formula  method  remark  interface separation energy [J/m²]
hexagonal Hf(0001) on hexagonal Zr5Al3C(0001), lattice match 3  ML-r²SCAN+rVV10  this method failed a lab check  3.75